Output of a DFT surrogate for real and hypothetical materials

When MgHfF6 (Fm-3m) is calculated with ML-r2SCAN, the formation energy is -3.90 eV per atom.

We ran ML-r2SCAN on BaLa2Cu4Pb4 (No. 71) and found that its formation energy is -0.41 eV per atom.

We ran ML-r2SCAN on Cs9Lu8B3W4 (No. 146) and found that its formation energy is 0.09 eV per atom.

We ran ML-r2SCAN on La7Pt2Ge2 (Imm2) and found that its formation energy is -0.85 eV per atom.

We ran ML-r2SCAN on Ca2RhAlCu (Imm2) and found that its formation energy is -0.45 eV per atom.

When Na4Co4SnTe10 (R-3m) is calculated with ML-r²SCAN+rVV10, the formation energy is -0.41 eV per atom.

When Zr4Mo (I4/m) is calculated with ML-r2SCAN, the formation energy is 0.03 eV per atom.

We ran ML-r2SCAN on Dy2Ho2Ni3 (No. 166) and found that its formation energy is -0.33 eV per atom.

We ran ML-r2SCAN on HfMnAl2 (No. 146) and found that its formation energy is -0.33 eV per atom.

When Mg5Ag6Au (No. 71) is calculated with ML-r2SCAN, the formation energy is -0.21 eV per atom.

When Zn3MoN4 (No. 189) is calculated with ML-r2SCAN, the formation energy is -0.19 eV per atom.

We ran ML-r2SCAN on Y3PtGa3Sn2 (No. 189) and found that its formation energy is -0.80 eV per atom.

We ran ML-r2SCAN on SrCrBi3Si3O13 (No. 173) and found that its formation energy is -2.41 eV per atom.

When C16H14N4O3Br (P-1) is calculated with ML-r²SCAN+rVV10, the formation energy is -0.10 eV per atom.

When MnFe3(PO4)3 (No. 74) is calculated with ML-r²SCAN+U, the formation energy is -2.22 eV per atom.

We ran ML-r2SCAN on Hf2Pt9Ag (No. 123) and found that its formation energy is -0.79 eV per atom.

We ran ML-r2SCAN on La2IrIn2 (No. 12) and found that its formation energy is -0.69 eV per atom.

When CsKVFe2PO9 (No. 1) is calculated with ML-r²SCAN+U, the formation energy is -2.21 eV per atom.

When C8H13NO2 (No. 4) is calculated with ML-r²SCAN+rVV10, the formation energy is -0.27 eV per atom.

We ran ML-r2SCAN on IrNb5Al2 (No. 115) and found that its formation energy is -0.46 eV per atom.

When PGaAl (No. 107) is calculated with ML-r2SCAN, the formation energy is -0.17 eV per atom.

We ran ML-r2SCAN on Al9Zn6Pt10Rh5 (No. 123) and found that its formation energy is -0.89 eV per atom.

When Cd2Si11P4 (P1) is calculated with ML-r²SCANh, the formation energy is -0.08 eV per atom.

When V2Zn2Si (No. 63) is calculated with ML-r2SCAN, the formation energy is -0.25 eV per atom.

When RbSrGaSnSe4 (No. 8) is calculated with ML-r²SCAN+rVV10, the formation energy is -1.21 eV per atom.

We ran ML-HSE06 on LiLa4CuO8 (No. 65) and found that its formation energy is -2.84 eV per atom.

We ran ML-PBEsol on Co5Ti4Ni8 (P1) and found that its formation energy is -0.36 eV per atom.

When Ba3InP (C2/m) is calculated with ML-r²SCAN+rVV10, the formation energy is -0.80 eV per atom.

When Co36S37 (No. 8) is calculated with ML-r²SCAN+U, the formation energy is -0.41 eV per atom.

We ran ML-r²SCAN+rVV10 on Na2KOsBr8 (No. 58) and found that its formation energy is -1.02 eV per atom.

We ran ML-r2SCAN on Y3GaTe6 (Cmc21) and found that its formation energy is -1.34 eV per atom.

When CdZnBr4 (I41cd) is calculated with ML-r²SCAN+rVV10, the formation energy is -0.96 eV per atom.